Al11HgMg17 in Cm; ML-DFT (PBEsol); volume 20 Å³ per atom
Rb2YP2S7 in C2; ML-r2SCAN+rVV10; hole mass (along c) 6 m_e
ZrW2O8 (zirconium tungstate) in C2/m; ML-r2SCAN+rVV10; universal anisotropy index 4
NY2 in R-3m; ML-r2SCAN meta-GGA; interband ε2 (3 eV) 4.5
AgCuF8Ni2 in C2/m; ML-r2SCAN+U; spin polarisation of current 97 %
Pd6SbV in P4/mmm; ML-r2SCAN meta-GGA; absorption of a small sphere in water (700 to 1350 nm) 3.4 μm²/μm³
TcTe2 (technetium ditelluride) in I41/amd; ML-r2SCAN meta-GGA; highest plasma frequency 1.5 eV
MgO8Sb4 in P-1, at T = 300 K; ML-r2SCAN meta-GGA; median lifetime (heat carriers) 10 ps
NaNbO3 (sodium metaniobate) in Pna21; ML-DD-r2SCANH with spin-orbit coupling; excess of the least direct gap over the band gap by DD-r2SCANH 0.01 eV
Fr2SnI2Cl4 in P213; ML-r2SCAN + spin-orbit coupling; conduction spin splitting 0 meV
CaCo2Bi2PbF16 in Pc; ML-r2SCAN meta-GGA; largest shear d 15 pC/N
K2Pt3Se4 in Fmmm; ML-HSE06 hybrid DFT; reflectance below the gap 0.20
AgAsK3Nb3O12 in R3c; ML-r2SCAN meta-GGA; reflectance below the gap 0.14
Fe2LaSe6Y in P2/c; ML-r2SCAN+rVV10; lead of parallel spins over the best other order -342 meV per magnetic atom
AsCaFZn in P4/nmm; ML-r2SCAN meta-GGA; electron polaron mass 0.37 m_e
Au2Cu7In3PdScY4 in P4/mmm; ML-r2SCAN meta-GGA; interband ε2 (2 eV) 10
Gd2TaMn10FeO23 in Imma; ML-r2SCAN+U; magnetisation 0.86 T
BRh6Sc5 in Immm; ML-r2SCAN meta-GGA; resistivity times mean free path along worst axis 29 ×10⁻¹⁶ Ω m²
F8PaRb3 in P63mc; ML-r2SCAN shifted to the HSE06 gap; refractive index at 589 nm (along c) 1.5
F6Hg4O in P63mc; ML-r2SCAN meta-GGA; size of hydrostatic d 0.9 pC/N
Al3Ca15FeN5Si4 in P63/m; ML-r2SCAN meta-GGA; log moment slope with log volume 0.4
(010) Ca3GeO surface in Pnma, from the bulk band edges; ML-r2SCAN+rVV10; electron affinity 1.7 eV
Cl8CsH2U in P-1; ML-r2SCAN+rVV10 shifted to the HSE06 gap; refractive index at long wavelengths 1.7
Cu2GaVSeS3 in P1; ML-r2SCAN meta-GGA; strongest infrared line 351 cm-1
O8P2SiSr in C2/m; ML-r2SCAN + spin-orbit coupling; valence spin splitting 0.0 meV
Na2O13Sn6 in C2/m; ML-r2SCANh, of the electrons alone, at long wavelengths; refractive index 1.8
Ir2Ru3 in I4/mmm; ML-r2SCAN meta-GGA; colour CIELAB (L*) 89
Al2CO (aluminium monoxycarbide) in R-3m; ML-r2SCAN + spin-orbit coupling; r2SCAN gap with the coupling 1.5 eV
BiV4 in Fmmm; ML-r2SCAN meta-GGA; volume 17 Å³ per atom
Zr6C3Bi2H4 in R-3m; ML-r2SCAN meta-GGA; reflectance (550 nm) 50 %
Hf2NaO6Sc in Pmn21; ML-r2SCAN meta-GGA; density 7.2 g/cm³
K2ScYS4 in P21; ML-r2SCAN+rVV10 shifted to the HSE06 gap; predicted onset above band gap 0.55 eV